Values estimated by a neural network for known or invented materials.

At the ML-r²SCAN level, rubidium americium fluoride (Rb$_4$AmF$_{10}$) (P$\bar{1}$) shows a valence-band hole effective mass of 26.0 mₑ.
At the ML-r2SCAN+rVV10 level, Ni(BrO$_4$)$_2$·6H$_2$O (P$\bar{3}$) shows a valence-band hole effective mass of 14.7 mₑ.
According to ML-r2SCAN+rVV10, averaged at 300 K, Sr5NbN5 (Pbcm) has an avg. m$_h$* of 5.5 mₑ.
According to ML-r2SCAN+U, Ni3(VO4)2 (P21/c) has a valence-band hole effective mass of 4.6 mₑ.
According to ML-r²SCAN, RaSrMgWO6 (F-43m) has a valence-band hole effective mass of 2.14 mₑ.
At the ML-r2SCAN+rVV10 level, HgI$_3$SbZn$_2$ (Pmm2) shows a valence-band hole effective mass of 0.313 mₑ.
According to ML-r2SCAN+rVV10, cesium lithium cadmium bromide (CsLiCdBr$_4$) (P2$_1$/m) has a valence-band hole effective mass of 1.53 mₑ.
At the ML-r²SCAN level, manganese indium silver fluoride (MnIn$_5$AgF$_{11}$) (P$\bar{1}$) shows a valence-band hole effective mass of 2.46 mₑ.